ML estimates for real and hypothetical materials (not simulated directly):

Calculations on C₈H₁₂Hf₂O₄ (space group P1̄, no. 2) with ML-r²SCAN+rVV10 yield an energy of the next conduction band above the lowest one of 0.10 eV.

Calculations on the Cuᵢ defect in F₂Mg (space group P4₂/mnm, no. 136) with ML-HSE06 (remark: further charges may be stable) yield a donor ionization energy (+/0) of 1.97 eV.

Calculations on amorphous Al69Mg31 oxynitride with 40% N with ML-r²SCAN+rVV10 (remark: a learned potential made the glass) yield an average cation CN of 4.25.

Calculations on Cr₃O₂₄Ti₉Y₂ (space group P2, no. 3) with ML-HSE06 yield a saturation magnetisation μ_0M_s of 0.100 T.

With ML-r2SCAN, we obtain for BiGa₂In₉ (space group P6₃22, no. 182) an interband contribution to ε_2 at 2 eV of 18.8.

Calculations on GeO₇Sc₂ (space group P2₁, no. 4) with ML-r²SCAN+U and HSE06 yield a magnitude of the hydrostatic piezoelectric strain constant of 3.01 pC/N.

Calculations on Ba₃P₂SSi₂SnZn₆ (space group Amm2, no. 38) with ML-r2SCAN yield a second-order elastic constant C12 of 34 GPa.

Calculations on YScCdAg2F10 (space group P42nm) with ML-r²SCAN shifted to the HSE06 gap yield a threshold energy for direct absorption of 10 per micrometer of 6.98 eV.